Approximate values from a learned model for possibly hypothetical materials

Calculations on Sr4PdGa [Im-3m] with ML-DFT (r2SCAN) yield an estimated energy band gap of 0.00 eV. With ML-DFT (r2SCAN), we obtain for a neutral vacant Mo site in HfMoCo2Si2 [Pmc21, No. 26] (μ_Mo at the Mo-rich limit) a formation energy E_f of 2.34 eV. With ML-r²SCAN with HSE06's shift, we obtain for amorphous Sb9Se72Te19 (remark: a learned potential made the glass; this method failed a lab check) an estimated Tauc gap of 0.96 eV. With ML-hybrid DFT (HSE06), we obtain for P on the Sn site in Sr2Cd3Sn4O9 [Pm-3m, No. 221] (remark: further charges may be stable) a trap level Et − Ev (+1/0) of 1.25 eV.